Estimated by a model fitted to DFT

According to ML-r2SCAN+rVV10, Fm-3m Co₂MnGe (110)/Im-3m W (100) has an ideal work of separation (W_sep) of 5.09 J/m2.

According to ML-r2SCAN+rVV10, a V (110)/graphite-type C (0001) stack (remark: this method failed its lab check) has a separation work of 1.75 J/m2.

At the ML-r2SCAN+rVV10 level, P4/mmm TiAl (001)/Immm CsO (010) (remark: this method failed a lab check: work of separation) shows an ideal work of separation (W_sep) of 2.54 J/m2.

At the ML-r2SCAN+rVV10 level, Fddd Sc₂Te₃ (001)/Pnma LaLuO₃ (001) shows an ideal work of separation (W_sep) of 1.55 J/m2.

At the ML-r2SCAN+rVV10 level, P-6m2 ZrTe (10-10)/Pnma Sr₂Ge (100) (remark: this method failed a lab check: work of separation) shows an ideal work of separation (W_sep) of 0.87 J/m2.

At the ML-r2SCAN+rVV10 level, P4/mmm FePt (001)/P6₃/mmc WS₂ (0001) (remark: this method failed a lab check: work of separation) shows an ideal work of separation (W_sep) of 1.61 J/m2.

According to ML-r2SCAN+rVV10, Cmcm TiSi2(021) on R-3m NaInSe2(10-11) (remark: this method failed a lab check: work of separation) has an ideal work of separation (W_sep) of 0.9 J/m2.

At the ML-r2SCAN+rVV10 level, P-3m1 CaMg₂Bi₂ (0001)/P-62m CaAgAs (10-10) shows an ideal work of separation (W_sep) of 1.22 J/m2.

According to ML-r2SCAN+rVV10, Pm-3n V₃Si (111)/P6₃/mmc Be (0001) has an ideal work of separation (W_sep) of 3.62 J/m2.

At the ML-r2SCAN+rVV10 level, Fm-3m La(100) on Pm-3n V3Sn(100) shows an ideal work of separation (W_sep) of 2.59 J/m2.

At the ML-r2SCAN+rVV10 level, I4₁md NbP (101)/Pnma ZrPtGe (101) shows an ideal work of separation (W_sep) of 3.23 J/m2.

At the ML-r2SCAN+rVV10 level, Pm-3m ErMg (110)/Immm Nb₃B₄ (001) shows an ideal work of separation (W_sep) of 3.32 J/m2.

At the ML-r2SCAN+rVV10 level, Fm-3m Rh (100)/I4/mcm Hf₂Ge (101) shows an ideal work of separation (W_sep) of 5.27 J/m2.

According to ML-r2SCAN+rVV10, Pm-3m MgAg(110) on C2/m Gd3BiO3(100) (remark: this method failed a lab check: work of separation) has an ideal work of separation (W_sep) of 1.23 J/m2.

According to ML-r2SCAN+rVV10, Ia-3 Pr2O3(110) on P21/c LaTaO4(100) has an ideal work of separation (W_sep) of 2 J/m2.

According to ML-r2SCAN+rVV10, Pnma PtSi (100)/Fd-3m Ti₂C (111) has an ideal work of separation (W_sep) of 4.53 J/m2.